These calculated values have been blurred a little, so none is exact.

Evaluating the Eb (positive if bound) for (Fe(Ga)–Li(Ga))⁺¹ from Fe(Ga)⁰ + Li(Ga)⁺¹ for the lithium-iron pair (Li(Ga)–Fe(Ga)) in beta-Ga₂O₃ with approximate HSE gives about 0.0 eV.
Checked the approximate HSE Eb (positive if bound) for neutral pair from neutral constituents for the sulfur-gallium pair (S(O)–Ga(Zn)) in wurtzite OZn and got 0.08 eV.
The approximate r²SCAN+rVV10 prediction for the work of separation without relaxation of monolayer α-In2Se3 (octahedral In down) on RhTe2 is 0.3 J/m².
The short answer is that the approximate r²SCAN minimum energy found with respect to the nearest pair for charge 0 and defect–defect distance 3.57 Å for the lanthanum-fluorine pair (La(Hf)–F(O)) in monoclinic HfO₂ is about 0.08 eV.
Going by approximate r²SCAN+rVV10 with HSE06 band edges, the valence band discontinuity ΔEv (positive if higher in WTeSe) for monolayer PtTeSe stacked on monolayer WTeSe (remark: this method failed a lab check: barrier for holes) should be about 0.30 eV.
We consider S migration by the interstitial mechanism in ZnTe (F-43m, zinc-blende, charge -2), for which the approximate r²SCAN migration energy (Em) for three-dimensional transport is 0.89 eV.
With approximate HSE, the barrier to migration along the (0 0 1) plane for interstitial helium (Heᵢ) diffusion in tetragonal OSn (P4/nmm, No. 129, charge state 0) is 0.16 eV.
Our approximate dielectric-dependent hybrid + SOC estimate of the valence band discontinuity ΔEv (positive if higher in PbSnO₃) for the PbSnO₃/BaTiO₃ heterojunction on a (001) PbSnO₃ substrate is 0.21 eV.
Density functional theory with approximate r²SCAN puts the Eb (positive if bound) for (Al(Y)–Hf(Y))⁻¹ from Al(Y)⁻¹ + Hf(Y)⁰ for the hafnium-aluminum pair (Hf(Y)–Al(Y)) in cubic O₃Y₂ (Ia-3, No. 206) at 0.08 eV.
For reference, the approximate HSE migration energy (Em) for three-dimensional transport for interstitial arsenic (Asᵢ) diffusion in bixbyite In₂O₃ (Ia-3, No. 206, charge state +5) (remark: r2SCAN's barrier changed by -0.31 eV from the smaller supercell to the larger, so it may not be converged in the cell's size; In r2SCAN a form with the displaced host atom further from the guest, or the host further rearranged, lies up to 0.2 eV below the lowest compact form) is 0.8 eV.
Based on approximate r²SCAN, the Eb (positive if bound) for (N(O)–N(O))⁰ from N(O)⁰ + N(O)⁰ for the nitrogen-nitrogen pair (N(O)–N(O)) in alpha-quartz GeO₂ is estimated at 0.96 eV.
For reference, the approximate HSE06 + SOC electron Schottky barrier shift ΔφBn for S for Si in plane 2 (site 1, with 4 Si as neighbours) at a contact of amorphous Ti0.33Si0.67 on Si, sample 2 is -0.5 eV.
The approximate r²SCAN prediction for the migration energy (Em) for three-dimensional transport of interstitial hydrogen (Hᵢ) diffusion in corundum Al₂O₃ (R-3c, No. 167, charge state -1) is about 1.3 eV.
With approximate HSE, the Eb (positive if bound) for neutral pair from neutral constituents for the vacancy-boron pair (Vac(O)–B(Si)) in sinoite (N₂OSi₂) is 3.64 eV.
Within approximate HSE, the migration energy (Em) for three-dimensional transport for interstitial palladium (Pdᵢ) diffusion in zinc-blende AsGa (F-43m, No. 216, charge state 0) comes to 0.11 eV.
Checked the approximate HSE Eb (positive if bound) for neutral pair from neutral constituents for interstitial F next to interstitial H in InGaZnO4 (P2/m, an ordered alloy) (remark: F_i can rearrange into a lower defect) and got about 3.41 eV.
Property: Eb (positive if bound) for neutral pair from neutral constituents; system: the magnesium-magnesium pair (Mg(Si)–Mg(Si)) in β-N₄Si₃ (remark: the host may rearrange around Mg_Si–Mg_Si(0)); approximate HSE value: about 2.3 eV.
